However they are worded, all statements below give machine-learned estimates of the named method's results, not calculations or measurements. Some random noise has been added.

Going by ML-HSE06 hybrid DFT, the Eb (neutral pair from neutral constituents, energy released on pairing) for a vacancy of O next to interstitial F in MgO (Fm-3m) should be 8.41 eV.
Next is a vacant site bordered by one Be in substitutional positions in diamond cubic Si (Fd-3m) after capturing an extra niobium atom between lattice sites, where ML-HSE06 hybrid DFT puts the capture energy (drop in energy on adding one neutral interstitial to the neutral cluster) at about 2.8 eV.
Applied to the aluminum interstitial at the boundary between Si(110) and a film of TaPt3 (remark: an idealized interface), ML-r2SCAN meta-GGA gives the segregation energy (minimum dopant energy over interface sites minus its energy within the semiconductor) as -3.4 eV.
We report the ML-HSE06 hybrid DFT binding energy for neutral pair from neutral constituents (isolated defects minus complex) for a defect pair of a Ba dopant on a Zr site and an O vacancy in HfZrO4 (Pc, ordered alloy structure) as about 6.33 eV.
In the ML-r2SCAN+rVV10 description of Pd(111) in contact with ZnO(11-20) (wurtzite structure) across an interface containing a sheet density of 1.3e15 oxygen atoms per cm² (remark: this method failed a lab check: a work of adhesion's change between two substrates), the relaxed separation energy per unit area is 1.22 J/m².
The pair binding energy for neutral defects (energy cost of separating the pair) for a pair made of a Hf interstitial and substitutional Zn in silicon-I, according to ML-HSE06 hybrid DFT, is 2.6 eV.
The value we adopt for the ML-r2SCAN meta-GGA impurity-modified work of separation of the Cr(110)/Ta2C(01-11) (anti-CdI2 structure) interface after the addition of 5.7 atoms/nm² of nitrogen (remark: not checked against measurements) is about 3.8 J/m².
Our ML-HSE06 hybrid DFT estimate of the binding energy (positive if they attract) (between neutral defects) for the complex formed by a vanadium interstitial and a niobium interstitial in CuAu-I ordered InGaAs2 (alloy in an ordered configuration) is 1.58 eV.
Evaluating the segregation energy (dopant energy at the best interface site minus that inside the semiconductor) for a single bismuth atom replacing Si located at the Si(111)/TiGe2 (C54) boundary (remark: an idealized interface) with ML-r2SCAN meta-GGA gives -0.7 eV.
Based on ML-HSE06 hybrid DFT, the E_b (neutral defects, > 0 is attractive) for the P_Ge–Ag_Si center in zinc-blende Si0.5Ge0.5 (alloy in an ordered configuration) is estimated at 1.9 eV.
